Estimates, from a fitted model

ML-estimated band gap [eV]:
BaTiGe$_2$O$_7$ 3.85
Cu$_{2.55}$Ag$_{0.45}$Cd$_2$In$_3$S$_8$ 1.62
SbSe$_{0.8}$S$_{0.2}$I 1.66
CuBi0.15Sb0.85S2 (Pnma) 1.25
ZnSn$_{0.98}$Ge$_{0.02}$As$_2$ 0.67
Y0.1In0.9PO4 4.99
rhombohedral Sb$_2$Te$_{0.5}$Se$_{2.5}$ (No. 166) 0.46
K$_{0.1}$Na$_{0.9}$PSe$_2$ 2.17
C$_2$H$_3$O$_{1.9}$B$_{0.1}$ 3.81
Ca$_{2.7}$Sr$_{0.3}$B$_2$N$_4$ 3.73
Cs0.92Rb0.08Cl 7.99
Co0.78Ni0.22TiO3 2.20
LaMnP$_{0.1}$As$_{0.9}$Te 0.66
EuPd$_3$Se$_{0.24}$S$_{3.76}$ 0.83
ordered MgS$_{0.25}$Te$_{0.75}$ 3.39
K$_4$SnTe$_4$ 1.64
triclinic Li$_2$AgAsS$_4$ (No. 2) 2.25
HfO$_4$Tl$_4$ 2.14
Cs$_4$S$_9$As$_9$ 2.22
Ta$_{11}$(CaO$_{15}$)$_2$ 4.43
Nd2HfS4.95O0.05 1.59
Ca0.9Cd0.1Sb2H2F14 6.28
TiSnRu2 0.12
Rb$_3$Nb$_4$Co$_3$O$_{16}$ 2.26